YCuIn2Te4 (I-42m), at 300 K / ML-r²SCAN+rVV10 / lattice thermal conductivity without isotope scattering 0.5 W/mK
Pt(111) on NiTiO3(0001) / ML-r²SCAN+rVV10 with HSE06 band edges (remark: this method failed a lab check) / n-type barrier height 2.1 eV
La2Hf3O9 (P-3c1) / ML-r2SCAN / high-frequency dielectric constant 4.5
AlAs (P63mc), (11-20) surface / ML-r2SCAN / valence band maximum below the vacuum level 5.7 eV
Ti10Cr9Sn5O48 (Pmc21) / ML-r2SCAN / electron effective mass 7 mₑ
Ge3TiO8 (I-42m), (Ti_Ge + Ge_Ti) defect complex, charge: 0 / ML-r2SCAN / energy required to interchange two atoms on nearby lattice sites 0.0 eV
monolayer BiOCl on Ru(10-10) / ML-r²SCAN+rVV10 with HSE06 band edges (remark: this method failed a lab check) / n-type barrier height -0.3 eV
interface of Hg0.125Cd0.875S0.6875Se0.25Te0.0625 with Zn0.125Cd0.875S0.625Se0.375 on a (110) CdS0.5625Se0.4375 substrate / ML-HSE06 + SOC (remark: this method failed a lab check) / valence band step from Zn0.125Cd0.875S0.625Se0.375 to Hg0.125Cd0.875S0.6875Se0.25Te0.0625 0.2 eV
HfTeS(100) (Pnma), from the bulk band edges / ML-HSE06 / valence band maximum below the vacuum level 5.4 eV
a-Al2O3/crystalline Mo3AlC4 interface / ML-r2SCAN (remark: a learned potential made the glass; this method failed a lab check) / effective workfunction Φ_eff 3.9 eV
Li4Ta3NbO12 (R3), point defect Sb_Li / ML-r²SCAN with HSE06 band edges (remark: further charges may be stable) / (+1/0) donor level above the valence band 4.3 eV
BeSiN2 (beryllium silicon nitride) (Pna21), point defect Si_i / ML-r²SCAN with HSE06 band edges (remark: further charges may be stable) / (0/−1) acceptor level above the valence band 4.8 eV
TiOs on 4H-SiC(0001) / ML-r²SCAN with HSE06 band edges (remark: this method failed a lab check) / n-type barrier height 1.2 eV
ZrSnO4 (Cmmm), interstitial Al / an ML model of the study of a defect (r²SCAN, against HSE06's band edges) (remark: further charges may be stable) / formation energy of the defect with the Fermi level at mid-gap, under growth conditions that favour it -0.6 eV
interface of LaScO3 with Ba0.5Sr0.5HfO3 on a (001) Ba0.5Pb0.5Hf0.5Ti0.5O3 substrate / an ML model of a dielectric-dependent hybrid + SOC (remark: this method failed a lab check) / conduction band step from LaScO3 to Ba0.5Sr0.5HfO3 -0.7 eV
NaCaY4ScTe2S7 (P-1) / ML-HSE06 / estimated electronic band gap 1.9 eV
WSi2N4 monolayer/HfSiS / ML-r²SCAN+rVV10 with HSE06 band edges (remark: this method failed a lab check) / n-type barrier height 1.8 eV
interface of In0.125Al0.375Ga0.5P with AlGaP (Al fraction 0.1875) on a (001) GaP substrate / ML-HSE06 + SOC (remark: this method failed a lab check) / conduction band step from In0.125Al0.375Ga0.5P to Al0.1875Ga0.8125P 0.2 eV
Zr10SnN2O12 (R-3) / ML-r2SCAN / modulus of rigidity (G) 64 GPa
CaLaAgTe3 (P21/m), point defect H_i, under the most favorable growth conditions for the defect / ML-r²SCAN+rVV10 with HSE06 band edges (remark: further charges may be stable) / defect formation energy at mid-gap 1.7 eV
Mg5Be5AgAuSe12 (C2/m) / ML-r2SCAN (remark: without LO-TO splitting) / top zone-centre optical mode 516 cm⁻¹
HfTa on amorphous Al2O3 / ML-r2SCAN (remark: a learned potential made the glass; this method failed a lab check) / effective workfunction Φ_eff 3.7 eV
Y6NiSi2S14 (P3), point defect Ni_S / ML-DD-RSH-CAM (remark: further charges may be stable) / (+1/0) donor level above the valence band 2.1 eV
GeTeSe glass (atomic ratio Ge:Te:Se = 43:40:17) / ML-r²SCAN+rVV10 (remark: a learned potential made the glass) / volumetric mass density 5.2 g/cm3